Please note that all values here are machine-learned estimates of the indicated method's results, not actual calculations or measurements. Some random noise has been added.

When a film of Ni(001) on N-ended ε-TaN-type TaN(11-21) with B at 13.3 atoms per nm² at the interface (remark: not checked against measurements) is treated with ML-r2SCAN, the relaxed work of separation is about 2.7 J/m2.
The ML-r2SCAN+rVV10 data give the relaxed separation work for Ag(001) deposited over 1.1e15 atoms/cm² of N on Ti-ended 211 MAX-type Ti2SC(0001) (remark: this method has passed no lab check, and failed one on pairs that react) as 1.33 J/m².
Property: trapping energy (energy released when the neutral cluster binds one more neutral interstitial); system: the defect in silicon made by adding Sc at an interstitial site to a vacancy whose nearest neighbours include two Ga; ML-HSE06 value: 2.3 eV.
The short answer is that the ML-HSE06 defect-pair binding energy for silicon containing an interstitial Au atom and an interstitial Ti atom as nearest neighbours (remark: all defects neutral) is about 1.1 eV.
We consider Al on the Si sublattice at the interface between amorphous Nb2O5 and Si(001) (remark: an idealized interface; a learned potential made the glass), for which the ML-r2SCAN segregation energy (dopant energy at the best interface site minus that inside the semiconductor) is about -1.4 eV.
Checked the ML-r2SCAN+rVV10 work of separation (relaxed separated slabs minus the joined interface, per unit area, with the impurity on its preferred side) for an interface holding H at a dose of 9.3e14 cm^-2 between Ga(010) and rock salt-type VN(110) (remark: this method has passed no lab check, and failed one on pairs that react) and got 1.1 J/m2.
